Properties predicted by machine learning for materials that may not exist (not simulated directly):

At the ML-r2SCAN+rVV10 with HSE06 band edges level, interstitial Tl in TlNdSe2 (space group R-3m) (remark: further charges may be stable; 4f levels left out) shows a charge-state transition level (0/+) referenced to the VBM of 1.17 eV.

According to ML-DD-RSH-CAM, interstitial O in PuSn3O4F8 (space group Pca21) (remark: further charges may be stable) has a charge-state transition level (0/+) referenced to the VBM of 2.87 eV.

At the ML-r2SCAN with HSE06 band edges level, a Ti dopant on an Al site (Ti_Al) in KAlO₂ (space group I4̄2d) (remark: further charges may be stable) shows a charge-state transition level (0/+) referenced to the VBM of 4.75 eV.

According to ML-HSE06, a missing Br atom (V_Br) in Pb₂(HgO₃)Br (space group Pm) (remark: further charges may be stable) has a charge-state transition level (0/+) referenced to the VBM of 1.79 eV.

At the ML-DD-RSH-CAM level, Y on Sr's site in Sr2GeSe4 (space group Ama2) (remark: further charges may be stable) shows a charge-state transition level (0/+) referenced to the VBM of 2.83 eV.

At the ML-DD-RSH-CAM level, a Se dopant on an As site (Se_As) in GaAs (space group F4̄3m) (remark: further charges may be stable) shows a charge-state transition level (0/+) referenced to the VBM of 1.49 eV.

At the ML-HSE06 level, a Zn dopant on a Cu site (Zn_Cu) in cuprite Cu₂O (remark: further charges may be stable) shows a charge-state transition level (0/+) referenced to the VBM of 1.30 eV.

According to ML-HSE06, a Ga-on-Sr antisite (Ga_Sr) in Sr₅Ga₆O₁₄ (space group P2₁/c) (remark: further charges may be stable) has a charge-state transition level (0/+) referenced to the VBM of 3.01 eV.

According to ML-r2SCAN with HSE06 band edges, a native Be interstitial (Beᵢ) in Be₃PoTe₂ (space group Cmc2₁) (remark: further charges may be stable) has a charge-state transition level (0/+) referenced to the VBM of 1.48 eV.

At the ML-HSE06 level, S on Sb's site in BSb (space group F-43m) (remark: further charges may be stable) shows a charge-state transition level (0/+) referenced to the VBM of 0.93 eV.

According to ML-HSE06, B on Si's site in Al2SiO5 (space group P-1) (remark: further charges may be stable) has a charge-state transition level (0/+) referenced to the VBM of 0.64 eV.

According to ML-HSE06, a Si dopant on a B site (Si_B) in B₄CO₇ (space group Pmn2₁) (remark: further charges may be stable) has a charge-state transition level (0/+) referenced to the VBM of 5.33 eV.

According to ML-r2SCAN with HSE06 band edges, Zr on Al's site in La2ScAlO6 (space group P21/c) (remark: further charges may be stable) has a charge-state transition level (0/+) referenced to the VBM of 5.19 eV.

According to ML-HSE06, a Ti dopant on a Nb site (Ti_Nb) in ordered Cu₃Ta₀.₅Nb₀.₅Se₄ (space group F4̄3m) (remark: further charges may be stable) has a charge-state transition level (0/+) referenced to the VBM of 0.01 eV.

At the ML-r2SCAN with HSE06 band edges level, a missing O atom (V_O) in Ba₂Ti₇O₁₆ (space group R3̄) (remark: further charges may be stable) shows a charge-state transition level (0/+) referenced to the VBM of 3.74 eV.

According to ML-HSE06, Se on As's site in Rb3AlAs2 (space group P-1) (remark: further charges may be stable) has a charge-state transition level (0/+) referenced to the VBM of 0.96 eV.

According to ML-DD-RSH-CAM, a Br dopant on a Te site (Br_Te) in LaAl₃Te₆ (space group P2/c) (remark: further charges may be stable) has a charge-state transition level (0/+) referenced to the VBM of 1.87 eV.

According to ML-r2SCAN with HSE06 band edges, a missing Ge atom (V_Ge) in ZnGeAs₂ (space group I4̄2d) (remark: further charges may be stable) has a charge-state transition level (0/+) referenced to the VBM of 0.11 eV.

According to ML-HSE06, interstitial Ho in HoSbTe3 (space group R-3m) (remark: further charges may be stable; 4f levels left out) has a charge-state transition level (0/+) referenced to the VBM of 1.09 eV.

According to ML-r2SCAN with HSE06 band edges, an Ag interstitial (Agᵢ) in beta-WO₃ (space group Pbcn) (remark: further charges may be stable) has a charge-state transition level (0/+) referenced to the VBM of 2.88 eV.

At the ML-r2SCAN with HSE06 band edges level, a Cl dopant on an O site (Cl_O) in Cd₂PO₃F (space group C2/c) (remark: further charges may be stable) shows a charge-state transition level (0/+) referenced to the VBM of 2.65 eV.

At the ML-HSE06 level, an I dopant on a Se site (I_Se) in In₃AsSe₆ (space group P1̄) (remark: further charges may be stable) shows a charge-state transition level (0/+) referenced to the VBM of 1.27 eV.

At the ML-r2SCAN with HSE06 band edges level, interstitial Fe in BaFe2O3 (space group I41/amd) (remark: further charges may be stable) shows a charge-state transition level (0/+) referenced to the VBM of 1.65 eV.

At the ML-r2SCAN+rVV10 with HSE06 band edges level, an As dopant on a Ge site (As_Ge) in GeTe (space group C2/m) (remark: further charges may be stable) shows a charge-state transition level (0/+) referenced to the VBM of 0.29 eV.